Estimates for ideal, clean interfaces

Within ML-predicted r²SCAN+rVV10, α-Al(111) on a C40 TaGe2(10-10) substrate is found to have a work of separation (WoS) of 2.5 J m-2.

Within ML-predicted r²SCAN+rVV10, hexagonal Ta3AlC2(0001) on an orthorhombic YAlO3(001) substrate (remark: this method failed a lab check: work of separation) is found to have a work of separation (WoS) of 2.3 J m-2.

hexagonal NbAu2(11-20) on an AlB2-type YSi2(11-20) substrate was studied in ML-predicted r²SCAN+rVV10, where its work of separation (WoS) equals 2.6 J m-2.

bcc Mo(100) on a tetragonal CdSnAs2(100) substrate was studied in ML-predicted r²SCAN+rVV10 (remark: this method failed a lab check: work of separation), where its work of separation (WoS) equals 2.8 J m-2.